Task: estimate the ML-HSE06 result for Zn2Li5N3 [No. 160].
Answer: predicted band gap 1.56 eV

Q: What does ML-GW (G0W0 from r2SCAN) give for Pb2RaBrF5 [No. 2]?
A: The predicted band gap is 5.84 eV.

Q: What does ML-HSE06 give for AlVO4 [P-4]?
A: The predicted band gap is 5.05 eV.

Task: estimate the ML-DD-r2SCANH with spin-orbit coupling result for Li2PO2N [No. 6].
Answer: predicted band gap 9.04 eV

Task: estimate the ML-HSE06 result for OsTl2O5 [No. 14].
Answer: predicted band gap 2.00 eV

Q: What does ML-DD-RSH-CAM with spin-orbit coupling give for Ni5GeO8 [No. 12]?
A: The predicted band gap is 2.49 eV.

Q: What does ML-HSE06 give for Ba3SbAs [No. 14]?
A: The predicted band gap is 1.20 eV.

Task: estimate the ML-HSE06 result for Mn2RaF6 [No. 162].
Answer: predicted band gap 4.30 eV

Q: What does ML-HSE06 give for ZrGaCo3Ta3As [No. 19]?
A: The predicted band gap is 0.97 eV.

Q: What does ML-HSE06 give for Ti4AgS8 [No. 166]?
A: The predicted band gap is 0.00 eV.

Q: What does ML-HSE06 give for FrNiO2F4 [C2/m]?
A: The predicted band gap is 2.59 eV.

Task: estimate the ML-HSE06 result for Ag2TeCS2 [No. 148].
Answer: predicted band gap 1.76 eV

Task: estimate the ML-HSE06 result for MnY4S7 [No. 185].
Answer: predicted band gap 1.99 eV

Task: estimate the ML-HSE06 result for RhCu4Au3 [I4/mmm].
Answer: predicted band gap 0.00 eV

Q: What does ML-HSE06 give for NaBa2Sr2SiS4 [I-4]?
A: The predicted band gap is 2.02 eV.

Q: What does ML-HSE06 give for ZnTl4MnK2F10 [No. 114]?
A: The predicted band gap is 3.92 eV.

Task: estimate the ML-HSE06 result for TiCuBiO4 [No. 5].
Answer: predicted band gap 2.34 eV

Task: estimate the ML model of an optimally tuned hybrid with spin-orbit coupling result for TiSc3O6 [No. 11].
Answer: predicted band gap 2.39 eV

Q: What does ML-HSE06 give for Zn6H18Br4MnN2 [No. 14]?
A: The predicted band gap is 4.30 eV.

Q: What does ML-HSE06 give for Na2SiY2Te6 [No. 2]?
A: The predicted band gap is 1.48 eV.

Task: estimate the ML-HSE06 result for La2Cr3Au12 [C2/m].
Answer: predicted band gap 0.00 eV

Task: estimate the ML-HSE06+D3 result for Cs4Hf2Se9 [P21/m].
Answer: predicted band gap 2.06 eV

Q: What does ML-HSE06 give for Au2Rh10Ti3Sc9 [No. 65]?
A: The predicted band gap is 0.00 eV.

Q: What does ML-HSE06 give for Cu3EuPb2Sr2O8 [No. 123]?
A: The predicted band gap is 1.40 eV.

Task: estimate the ML-DD-RSH-CAM with spin-orbit coupling result for AlAgSiTe4 [No. 82].
Answer: predicted band gap 1.88 eV

Task: estimate the ML-HSE06 result for BaHfMgTe2Se2 [Pbam].
Answer: predicted band gap 1.00 eV

Q: What does ML-HSE06 give for PtPdAg4Ni2O8 [No. 10]?
A: The predicted band gap is 1.35 eV.

Task: estimate the ML-G0W0 with spin-orbit coupling result for BiAsO3 [No. 198].
Answer: predicted band gap 4.59 eV

Task: estimate the ML-HSE06 result for Al3BC3 [No. 165].
Answer: predicted band gap 2.44 eV

Task: estimate the ML-DD-r2SCANH with spin-orbit coupling result for Sc2RbPS2 [No. 164].
Answer: predicted band gap 1.30 eV

Task: estimate the ML-HSE06 result for RbMg2AlF8 [Cmmm].
Answer: predicted band gap 9.22 eV

Q: What does ML-HSE06 give for Ac2BaSe4 [No. 12]?
A: The predicted band gap is 2.66 eV.